All values below are estimates from a machine-learned model of what the named method would give, not calculations or measurements. Some random noise has been added.

The short answer is that the ML-predicted r2SCAN best-site segregation energy for an extra Mo atom between lattice sites at the interface of Pd on Si(001) (remark: an idealized interface) is -1.91 eV.
The segregation energy (dopant energy at the best interface site minus that inside the semiconductor) obtained with ML-predicted r2SCAN for an extra Ni atom between lattice sites at the plane of contact between ScGe (CrB type) and SiGe(001) (remark: an idealized interface) is -1.12 eV.
Our ML-predicted r2SCAN estimate of the interfacial dopant segregation energy for the amorphous Hf0.7Al0.3O1.59N0.18/SiGe(001) heterointerface hosting the H_i defect (remark: an idealized interface; a learned potential made the glass) is -1.1 eV.
System: an interface between Pd2Ge (Fe2P type) and Si(111) containing an interstitial Ru atom (remark: an idealized interface); functional: ML-predicted r2SCAN; dopant segregation energy (positive if the dopant prefers the semiconductor interior to every interface site): -1.7 eV.
Within the ML-predicted r2SCAN approximation, the segregation energy (final minus initial energy as the dopant leaves the semiconductor interior for the best interface site) for an interface between amorphous HfSiO4 and Si(001) containing Mg on the Si sublattice (remark: an idealized interface; a learned potential made the glass) takes the value -0.4 eV.
ML-predicted r2SCAN predicts the segregation energy (final minus initial energy as the dopant leaves the semiconductor interior for the best interface site) for a single Te atom replacing Si at the interface of GdSi2 on Si(110) (remark: an idealized interface) to be about -2.41 eV.
ML-predicted r2SCAN | a single B interstitial at the interface of ErAs on Si(001) (remark: an idealized interface) | best-site segregation energy | about -2.9 eV
In the case of the TiAl2/Si(001) heterointerface hosting substitutional Zn (remark: an idealized interface), the segregation energy (final minus initial energy as the dopant leaves the semiconductor interior for the best interface site) from ML-predicted r2SCAN is -2.0 eV.
Note on N occupying one Si site at the interface of Ta2Ni (relaxed from COD 1524530) on Si(001) (remark: an idealized interface): minimum segregation energy (interface minus semiconductor interior, at the most favourable site) with ML-predicted r2SCAN is about -2.8 eV.
Property: dopant segregation energy (positive if the dopant prefers the semiconductor interior to every interface site); system: Be on a host lattice site where Pt3Si (cementite type) meets SiGe(001) (remark: an idealized interface); ML-predicted r2SCAN value: -1.1 eV.
Question: For the Se-on-Si substitution where amorphous AlO1.29N0.14 meets Si(001) (remark: an idealized interface; a learned potential made the glass), what is the interface segregation energy (lowest-energy interface site minus semiconductor bulk site) in ML-predicted r2SCAN? Answer: about -1.4 eV.
With exchange and correlation described by ML-predicted r2SCAN, the segregation energy per dopant atom for interstitial Ru in the interfacial region of Ti2Ga3/Si(001) (remark: an idealized interface) is -2.7 eV.
